a-Te0.51Mg0.49 by ML-r²SCAN+rVV10 (remark: a learned potential made the glass) → volumetric mass density 4.30 g/cm³
a-Te0.39Ge0.33Sb0.18Ga0.1 by ML-r²SCAN+rVV10 (remark: a learned potential made the glass) → volumetric mass density 5.58 g/cm³
a-Te0.44Ga0.42Pb0.14 by ML-r²SCAN+rVV10 (remark: a learned potential made the glass) → volumetric mass density 5.94 g/cm³
a-Te0.54In0.24Si0.19S0.03 by ML-r²SCAN+rVV10 (remark: a learned potential made the glass) → volumetric mass density 4.96 g/cm³
a-In0.44Sn0.35Si0.21O1.78 by ML-r²SCAN+rVV10 (remark: a learned potential made the glass) → volumetric mass density 5.85 g/cm³
a-Ge0.42Hf0.33As0.25 by ML-r²SCAN+rVV10 (remark: a learned potential made the glass) → volumetric mass density 9.03 g/cm³
amorphous Mg48Hf46Ta6 oxide by ML-r²SCAN+rVV10 (remark: a learned potential made the glass) → volumetric mass density 7.09 g/cm³
amorphous Si73Y27 oxynitride with 28% N by ML-r²SCAN+rVV10 (remark: a learned potential made the glass) → volumetric mass density 3.41 g/cm³
amorphous lanthanum hafnium oxynitride (Hf/(La+Hf) = 0.08, N/(N+O) = 0.18) by ML-r²SCAN+rVV10 (remark: a learned potential made the glass) → volumetric mass density 6.39 g/cm³
amorphous Zn59Ga36In5 oxide by ML-r²SCAN+rVV10 (remark: a learned potential made the glass) → volumetric mass density 5.45 g/cm³
a-Al0.48Ba0.35La0.17O1.32 by ML-r²SCAN+rVV10 (remark: a learned potential made the glass) → volumetric mass density 4.65 g/cm³
a-Te0.62La0.33Al0.05O1.81 by ML-r²SCAN+rVV10 (remark: a learned potential made the glass) → volumetric mass density 5.56 g/cm³
a-Sn0.45Mg0.42In0.13O1.51 by ML-r²SCAN+rVV10 (remark: a learned potential made the glass) → volumetric mass density 5.55 g/cm³
a-Ta0.85Sr0.15O2.27 by ML-r²SCAN+rVV10 (remark: a learned potential made the glass) → volumetric mass density 7.25 g/cm³
a-N0.48B0.19Al0.17Co0.16 by ML-r2SCAN (remark: a learned potential made the glass) → volumetric mass density 3.61 g/cm³
amorphous Ta66Si34 oxide by ML-r²SCAN+rVV10 (remark: a learned potential made the glass) → volumetric mass density 5.72 g/cm³
amorphous hafnium zirconium oxynitride (Zr/(Hf+Zr) = 0.41, N/(N+O) = 0.5) by ML-r²SCAN+rVV10 (remark: a learned potential made the glass) → volumetric mass density 8.23 g/cm³
amorphous Y47W43Ta10 oxide by ML-r²SCAN+rVV10 (remark: a learned potential made the glass) → volumetric mass density 6.10 g/cm³
amorphous Al77Hf23 oxynitride with 25% N by ML-r²SCAN+rVV10 (remark: a learned potential made the glass) → volumetric mass density 5.06 g/cm³
a-Zr0.54La0.21Ti0.13Si0.12O1.89 by ML-r²SCAN+rVV10 (remark: a learned potential made the glass) → volumetric mass density 5.16 g/cm³
a-Zr0.51Al0.36La0.13O1.76 by ML-r²SCAN+rVV10 (remark: a learned potential made the glass) → volumetric mass density 4.94 g/cm³
a-Si0.75B0.2Ta0.05O1.93 by ML-r²SCAN+rVV10 (remark: a learned potential made the glass) → volumetric mass density 2.41 g/cm³
a-Bi0.84Ge0.16O1.58 by ML-r²SCAN+rVV10 (remark: a learned potential made the glass) → volumetric mass density 7.93 g/cm³
amorphous Al85Cu15 oxide by ML-r²SCAN+rVV10 (remark: a learned potential made the glass) → volumetric mass density 3.46 g/cm³
a-Se0.83S0.14In0.03 by ML-r²SCAN+rVV10 (remark: a learned potential made the glass) → volumetric mass density 4.01 g/cm³
amorphous Sn55Ge21Zn13In11 oxide by ML-r²SCAN+rVV10 (remark: a learned potential made the glass) → volumetric mass density 6.10 g/cm³
a-Ta0.61Sr0.22Si0.17O2.08 by ML-r²SCAN+rVV10 (remark: a learned potential made the glass) → volumetric mass density 6.29 g/cm³
Ni0.53Au0.37Ta0.1 amorphous alloy by ML-r2SCAN (remark: a learned potential made the glass) → volumetric mass density 14.37 g/cm³
a-B0.48Bi0.3Zr0.22O1.61 by ML-r²SCAN+rVV10 (remark: a learned potential made the glass) → volumetric mass density 5.53 g/cm³
a-Se0.67Sb0.19S0.14 by ML-r²SCAN+rVV10 (remark: a learned potential made the glass) → volumetric mass density 4.46 g/cm³
amorphous Ge42Nb15Se43 by ML-r²SCAN+rVV10 (remark: a learned potential made the glass) → volumetric mass density 5.03 g/cm³
a-Te0.8Ge0.11S0.09 by ML-r²SCAN+rVV10 (remark: a learned potential made the glass) → volumetric mass density 5.34 g/cm³